ML estimates.

Task: estimate the ML-r2SCAN with HSE06's shift result for amorphous (La2O3)0.628(B2O3)0.142(SrO)0.23 (remark: a learned potential made the glass; this method failed a lab check).
Answer: estimated band gap energy by the Tauc method 5.00 eV

Task: estimate the ML-r2SCAN with HSE06's shift result for amorphous Si50W50 oxide (remark: a learned potential made the glass; this method failed a lab check).
Answer: estimated band gap energy by the Tauc method 4.30 eV

Q: What does ML-r2SCAN with HSE06's shift give for amorphous Mg49Si40B7Cu4 oxide (remark: a learned potential made the glass; this method failed a lab check)?
A: The estimated band gap energy by the Tauc method is 5.34 eV.

Q: What does ML-r2SCAN with HSE06's shift give for amorphous Pb0.39La0.36Zr0.25O1.04N0.26 (remark: a learned potential made the glass; this method failed a lab check)?
A: The estimated band gap energy by the Tauc method is 2.76 eV.

Task: estimate the ML-r2SCAN with HSE06's shift result for amorphous Zr0.53Ba0.47O0.64N0.59 (remark: a learned potential made the glass; this method failed a lab check).
Answer: estimated band gap energy by the Tauc method 2.90 eV

Task: estimate the ML-r2SCAN with HSE06's shift result for amorphous Al45Sr39Nb16 oxide (remark: a learned potential made the glass; this method failed a lab check).
Answer: estimated band gap energy by the Tauc method 4.91 eV

Task: estimate the ML-r2SCAN with HSE06's shift result for amorphous Si50B39Lu11 oxide (remark: a learned potential made the glass; this method failed a lab check).
Answer: estimated band gap energy by the Tauc method 7.04 eV

Task: estimate the ML-r2SCAN with HSE06's shift result for amorphous (TiO2)0.78(Bi2O3)0.14(Ta2O5)0.079 (remark: a learned potential made the glass; this method failed a lab check).
Answer: estimated band gap energy by the Tauc method 3.82 eV

Q: What does ML-r2SCAN with HSE06's shift give for amorphous (B2O3)0.547(P2O5)0.162(GeO2)0.291 (remark: a learned potential made the glass; this method failed a lab check)?
A: The estimated band gap energy by the Tauc method is 6.22 eV.

Q: What does ML-r2SCAN with HSE06's shift give for amorphous Ge27Sb25Si11Se37 (remark: a learned potential made the glass; this method failed a lab check)?
A: The estimated band gap energy by the Tauc method is 0.66 eV.

Q: What does ML-r2SCAN with HSE06's shift give for amorphous (Ta2O5)0.307(ZrO2)0.392(TiO2)0.301 (remark: a learned potential made the glass; this method failed a lab check)?
A: The estimated band gap energy by the Tauc method is 4.41 eV.

Task: estimate the ML-r2SCAN with HSE06's shift result for amorphous Si29Ge6Te37Se28 (remark: a learned potential made the glass; this method failed a lab check).
Answer: estimated band gap energy by the Tauc method 1.37 eV

Task: estimate the ML-r2SCAN with HSE06's shift result for amorphous Hf0.76Al0.24O0.79N0.73 (remark: a learned potential made the glass; this method failed a lab check).
Answer: estimated band gap energy by the Tauc method 3.42 eV

Task: estimate the ML-r2SCAN with HSE06's shift result for amorphous Si64Al26Ge10 oxide (remark: a learned potential made the glass; this method failed a lab check).
Answer: estimated band gap energy by the Tauc method 5.80 eV

Q: What does ML-r2SCAN with HSE06's shift give for amorphous Ga16Se10Te74 (remark: a learned potential made the glass; this method failed a lab check)?
A: The estimated band gap energy by the Tauc method is 0.64 eV.

Q: What does ML-r2SCAN with HSE06's shift give for amorphous Si0.75Ca0.25O0.57N0.79 (remark: a learned potential made the glass; this method failed a lab check)?
A: The estimated band gap energy by the Tauc method is 4.95 eV.

Q: What does ML-r2SCAN with HSE06's shift give for amorphous Hf0.48W0.33Si0.13Y0.06O1.03N0.84 (remark: a learned potential made the glass; this method failed a lab check)?
A: The estimated band gap energy by the Tauc method is 3.20 eV.

Task: estimate the ML-r2SCAN with HSE06's shift result for amorphous In22Sn8S70 (remark: a learned potential made the glass; this method failed a lab check).
Answer: estimated band gap energy by the Tauc method 1.63 eV

Q: What does ML-r2SCAN with HSE06's shift give for amorphous (Bi2O3)0.619(Ta2O5)0.286(HfO2)0.095 (remark: a learned potential made the glass; this method failed a lab check)?
A: The estimated band gap energy by the Tauc method is 3.67 eV.

Q: What does ML-r2SCAN with HSE06's shift give for amorphous Zr73Hf27 oxynitride with 12% N (remark: a learned potential made the glass; this method failed a lab check)?
A: The estimated band gap energy by the Tauc method is 3.95 eV.

Q: What does ML-r2SCAN with HSE06's shift give for amorphous (B2O3)0.339(Al2O3)0.243(P2O5)0.157(SiO2)0.261 (remark: a learned potential made the glass; this method failed a lab check)?
A: The estimated band gap energy by the Tauc method is 7.41 eV.

Task: estimate the ML-r2SCAN with HSE06's shift result for amorphous Al47W44Mo9 oxynitride with 42% N (remark: a learned potential made the glass; this method failed a lab check).
Answer: estimated band gap energy by the Tauc method 3.27 eV

Q: What does ML-r2SCAN with HSE06's shift give for amorphous (Ta2O5)0.538(SiO2)0.354(GeO2)0.108 (remark: a learned potential made the glass; this method failed a lab check)?
A: The estimated band gap energy by the Tauc method is 4.88 eV.

Task: estimate the ML-r2SCAN with HSE06's shift result for amorphous Y45Hf29Si26 oxide (remark: a learned potential made the glass; this method failed a lab check).
Answer: estimated band gap energy by the Tauc method 5.83 eV

Task: estimate the ML-r2SCAN with HSE06's shift result for amorphous As16Te62Se22 (at.%) (remark: a learned potential made the glass; this method failed a lab check).
Answer: estimated band gap energy by the Tauc method 0.66 eV

Q: What does ML-r2SCAN with HSE06's shift give for amorphous (SiO2)0.694(B2O3)0.176(ZnO)0.129 (remark: a learned potential made the glass; this method failed a lab check)?
A: The estimated band gap energy by the Tauc method is 6.18 eV.

Q: What does ML-r2SCAN with HSE06's shift give for amorphous Si24As6Se44Te26 (remark: a learned potential made the glass; this method failed a lab check)?
A: The estimated band gap energy by the Tauc method is 1.46 eV.

Q: What does ML-r2SCAN with HSE06's shift give for amorphous Al0.55Si0.26Ga0.19O0.65N0.65 (remark: a learned potential made the glass; this method failed a lab check)?
A: The estimated band gap energy by the Tauc method is 4.17 eV.

Q: What does ML-r2SCAN with HSE06's shift give for amorphous Zr72Hf22Ba6 oxide (remark: a learned potential made the glass; this method failed a lab check)?
A: The estimated band gap energy by the Tauc method is 5.17 eV.

Task: estimate the ML-r2SCAN with HSE06's shift result for amorphous (Ta2O5)0.323(SiO2)0.425(La2O3)0.173(Y2O3)0.079 (remark: a learned potential made the glass; this method failed a lab check).
Answer: estimated band gap energy by the Tauc method 5.14 eV

Q: What does ML-r2SCAN with HSE06's shift give for amorphous Ti71Si14S15 (at.%) (remark: a learned potential made the glass; this method failed a lab check)?
A: The estimated band gap energy by the Tauc method is 3.08 eV.

Task: estimate the ML-r2SCAN with HSE06's shift result for amorphous Ge6Te39S55 (at.%) (remark: a learned potential made the glass; this method failed a lab check).
Answer: estimated band gap energy by the Tauc method 0.89 eV